# Output of a DFT surrogate for known or invented materials

When CuGaS2 (copper gallium disulfide) [I-42d, No. 122] is calculated with ML-hybrid DFT (HSE06), the estimated bandgap energy is 2.17 eV. When CsNa4Hg3F12 [Im-3] is calculated with ML-hybrid DFT (HSE06), the estimated bandgap energy is 0.00 eV. When Ba4CaMnS6 [P212121] is calculated with ML-DD-r²SCANH with spin-orbit coupling, the estimated bandgap energy is 3.42 eV. When Y5Al6 [P63/mcm] is calculated with ML-hybrid DFT (HSE06), the estimated bandgap energy is 0.00 eV. We ran ML-hybrid DFT (HSE06) on NaMnYF6 [P3, No. 143] and found that its estimated bandgap energy is 6.02 eV. When Ta2Nb2C3S2 [P-3m1, No. 164] is calculated with ML-hybrid DFT (HSE06), the estimated bandgap energy is 0.00 eV. When Sr7Y2Ga5BO19 [I-42m, No. 121] is calculated with ML-HSEsol, the estimated bandgap energy is 5.01 eV. When Pd6Pt2Ge [P-1] is calculated with ML-hybrid DFT (HSE06), the estimated bandgap energy is 0.00 eV. We ran ML-DD-RSH-CAM with spin-orbit coupling on Lu2Ge2O7 (lutetium pyrogermanate) [C2/m, No. 12] and found that its estimated bandgap energy is 7.66 eV. When MgHfF6 [C2/m] is calculated with ML-hybrid DFT (HSE06), the estimated bandgap energy is 9.52 eV. We ran ML-hybrid DFT (HSE06) on Sc3RhO6 [Ia-3] and found that its estimated bandgap energy is 3.20 eV. When Na2W6N9 [R-3m, No. 166] is calculated with ML-hybrid DFT (HSE06), the estimated bandgap energy is 0.00 eV.